Surrogate-model predictions

beta-Ga2O3 (space group C2/m), molybdenum on the gallium site beside a C_O substitution by ML-predicted HSE06 => complex binding energy with E_F at the conduction band's bottom 0.88 eV
monoclinic HfO2 (space group P21/c), I at a site normally held by O immediately neighbouring W substituting for Hf by ML-estimated HSE06 => reaction energy gain for I_O(+1) + W_Hf(-1) → I_O–W_Hf(0) 1.4 eV
germanium, Fe(Ge) diffusing via V(Ge) carrying total charge -1 by surrogate HSE06 => migration barrier 0.91 eV
Hf0.5Zr0.5O2 in hafnia's polar orthorhombic form, with Hf and Zr in alternate (001) planes, Ca_Zr-Zn_Hf pair by estimated HSE06 => charge-neutral pair binding energy 1.21 eV
diamond, single Si atom replacing C and the B_C substitutional defect side by side by ML-estimated HSE06 => binding energy (positive if they attract) (B_C(-1) + Si_C(0) + 2 h⁺ → B_C–Si_C(+1)) 0.58 eV
cubic Y2O3, Sb at an Y site next to an extra, interstitial Be atom by ML-predicted HSE06 => binding energy (positive if they attract) (Sb_Y(0) + Be_i(0) → Sb_Y–Be_i(0)) 1.42 eV
bixbyite In2O3, As substituting for O next to a Be_i interstitial by ML-HSE06 => association energy for As_O(-1) + Be_i(+2) → As_O–Be_i(+1) 1.24 eV
α-Al2O3 (space group R-3c), Fe on Al's site next to La on Al's site by ML-predicted HSE06 (remark: shallow levels aren't counted) => thermodynamic 0/-1 level above the valence band 4.3 eV
silicon, Te at a Si site paired with a Mn interstitial by ML-predicted HSE06 => binding energy (positive if they attract) (between neutral defects) 0.8 eV
rutile SnO2, Cu_Sn substitutional defect and the H interstitial on neighbouring sites by surrogate HSE06 (remark: shallow levels aren't counted) => depth of the -1/-2 level below the CBM 1.07 eV
bulk 2H-MoS2, Se_S substitutional defect paired with one La atom in place of a host Mo atom at nearest-neighbour distance by surrogate HSE06 => binding energy (positive if they attract) (La_Mo(-1) + Se_S(0) → La_Mo–Se_S(-1)) -0.1 eV
zinc-blende GaAs, F_i defect with Ti substituting for Ga as its nearest neighbour by ML-predicted HSE06 => binding energy for all-neutral constituents 1.23 eV